{"compound": "In0.25Al0.125Ga0.625As/In0.1875Al0.6875Ga0.125As heterojunction (substrate: In0.625Al0.375As(001))", "method": "ML-HSE06 + spin-orbit coupling", "remark": "this method failed a lab check", "valence band offset ΔEv (positive if lower in the second layer) [eV]": 0.3}
{"compound": "Si0.5Ge0.375Sn0.125/Ge heterojunction (substrate: Si0.75Ge0.25(001))", "method": "ML-HSE06 + spin-orbit coupling", "remark": "this method failed a lab check", "valence band offset ΔEv (positive if lower in the second layer) [eV]": -0.2}
{"compound": "AlP/In0.4375Al0.5625As0.375P0.625 heterojunction (substrate: ZnSe0.9375Te0.0625(001))", "method": "ML-HSE06 + spin-orbit coupling", "remark": "this method failed a lab check", "valence band offset ΔEv (positive if lower in the second layer) [eV]": -0.3}
{"compound": "GaAs1−xSbx (x = 0.875)/Al0.1875Ga0.8125As0.875P0.125 heterojunction (substrate: GaSb(110))", "method": "ML-HSE06 + spin-orbit coupling", "remark": "this method failed a lab check", "valence band offset ΔEv (positive if lower in the second layer) [eV]": 0.4}
{"compound": "Al0.1875Ga0.8125As0.1875P0.8125/In0.4375Al0.5625As0.1875Sb0.8125 on MgS(001)", "method": "ML-HSE06 + spin-orbit coupling", "remark": "this method failed a lab check", "valence band offset ΔEv (positive if lower in the second layer) [eV]": -1.2}
{"compound": "MgS/InxAl1−xP (x = 0.125) heterojunction (substrate: Ge(110))", "method": "ML-HSE06 + spin-orbit coupling", "remark": "this method failed a lab check", "valence band offset ΔEv (positive if lower in the second layer) [eV]": -2.0}
{"compound": "In0.9375Ga0.0625As/In0.375Al0.625As0.5Sb0.5 on AlAs0.375Sb0.625(001)", "method": "ML-HSE06 + spin-orbit coupling", "remark": "this method failed a lab check", "valence band offset ΔEv (positive if lower in the second layer) [eV]": -0.1}
{"compound": "AlAs1−xSbx (x = 0.9375)/AlAs1−xSbx (x = 0.6875) heterojunction (substrate: AlAs0.125Sb0.875(001))", "method": "ML-HSE06 + spin-orbit coupling", "remark": "this method failed a lab check", "valence band offset ΔEv (positive if lower in the second layer) [eV]": 0.1}
{"compound": "In0.25Al0.5625Ga0.1875As/AlP heterojunction (substrate: In0.75Al0.25As(001))", "method": "ML-HSE06 + spin-orbit coupling", "remark": "this method failed a lab check", "valence band offset ΔEv (positive if lower in the second layer) [eV]": 0.4}
{"compound": "In0.0625Ga0.9375As0.75P0.25/ZnxCd1−xS (x = 0.125) heterojunction (substrate: Hg0.25Mg0.75Se(001))", "method": "ML-HSE06 + spin-orbit coupling", "remark": "this method failed a lab check", "valence band offset ΔEv (positive if lower in the second layer) [eV]": 1.4}
{"compound": "AlAs/In0.625Al0.125Ga0.25As0.375P0.625 on In0.125Ga0.875As(001)", "method": "ML-HSE06 + spin-orbit coupling", "remark": "this method failed a lab check", "valence band offset ΔEv (positive if lower in the second layer) [eV]": -0.3}
{"compound": "In0.1875Ga0.8125As0.4375P0.5625/Zn0.375Mg0.625S0.875Se0.125 on Si0.40625Ge0.59375(001)", "method": "ML-HSE06 + spin-orbit coupling", "remark": "this method failed a lab check", "valence band offset ΔEv (positive if lower in the second layer) [eV]": 1.8}
{"compound": "InAs1−xPx (x = 0.4375)/AlSb heterojunction (substrate: InSb(110))", "method": "ML-HSE06 + spin-orbit coupling", "remark": "this method failed a lab check", "valence band offset ΔEv (positive if lower in the second layer) [eV]": -0.1}
{"compound": "In0.5625Al0.25Ga0.1875As/InxAl1−xAs (x = 0.3125) heterojunction (substrate: InP(110))", "method": "ML-HSE06 + spin-orbit coupling", "remark": "this method failed a lab check", "valence band offset ΔEv (positive if lower in the second layer) [eV]": 0.2}
{"compound": "In0.25Ga0.75As0.3125P0.6875/AlAs heterojunction (substrate: GaAs(110))", "method": "ML-HSE06 + spin-orbit coupling", "remark": "this method failed a lab check", "valence band offset ΔEv (positive if lower in the second layer) [eV]": 0.3}
{"compound": "In0.125Ga0.875As0.3125Sb0.6875/In0.9375Ga0.0625As on InP(001)", "method": "ML-HSE06 + spin-orbit coupling", "remark": "this method failed a lab check", "valence band offset ΔEv (positive if lower in the second layer) [eV]": 0.5}
{"compound": "Zn0.1875Mg0.8125S0.1875Se0.8125/InxAl1−xAs (x = 0.3125) heterojunction (substrate: GaAs(001))", "method": "ML-HSE06 + spin-orbit coupling", "remark": "this method failed a lab check", "valence band offset ΔEv (positive if lower in the second layer) [eV]": -1.5}
{"compound": "Si1−xGex (x = 0.59375)/In0.125Al0.5625Ga0.3125As0.625P0.375 heterojunction (substrate: Si(001))", "method": "ML-HSE06 + spin-orbit coupling", "remark": "this method failed a lab check", "valence band offset ΔEv (positive if lower in the second layer) [eV]": 0.6}
{"compound": "Al0.5625Ga0.4375As0.625P0.375/Al0.75Ga0.25P0.6875Sb0.3125 on AlAs0.875Sb0.125(110)", "method": "ML-HSE06 + spin-orbit coupling", "remark": "this method failed a lab check", "valence band offset ΔEv (positive if lower in the second layer) [eV]": -0.2}
{"compound": "AlxGa1−xAs (x = 0.3125)/In0.3125Al0.5625Ga0.125P heterojunction (substrate: GaAs(001))", "method": "ML-HSE06 + spin-orbit coupling", "remark": "this method failed a lab check", "valence band offset ΔEv (positive if lower in the second layer) [eV]": 0.6}
{"compound": "Si1−xGex (x = 0.78125)/Si1−xGex (x = 0.75) heterojunction (substrate: Ge(001))", "method": "ML-HSE06 + spin-orbit coupling", "remark": "this method failed a lab check", "valence band offset ΔEv (positive if lower in the second layer) [eV]": 0.0}
{"compound": "InxAl1−xAs (x = 0.25)/AlAs1−xSbx (x = 0.5625) heterojunction (substrate: GaAs(110))", "method": "ML-HSE06 + spin-orbit coupling", "remark": "this method failed a lab check", "valence band offset ΔEv (positive if lower in the second layer) [eV]": -0.6}
{"compound": "In0.875Ga0.125As0.875P0.125/In0.3125Ga0.6875As0.625Sb0.375 heterojunction (substrate: In0.75Al0.25As(001))", "method": "ML-HSE06 + spin-orbit coupling", "remark": "this method failed a lab check", "valence band offset ΔEv (positive if lower in the second layer) [eV]": -0.4}
{"compound": "CdS1−xSex (x = 0.3125)/InxAl1−xAs (x = 0.0625) heterojunction (substrate: GaAs(001))", "method": "ML-HSE06 + spin-orbit coupling", "remark": "this method failed a lab check", "valence band offset ΔEv (positive if lower in the second layer) [eV]": -0.7}